Surrogate-model predictions

Ba2SrNpS4 in No. 10; ML-r2SCAN+rVV10; unscreened plasma energy of free electrons 2.00 eV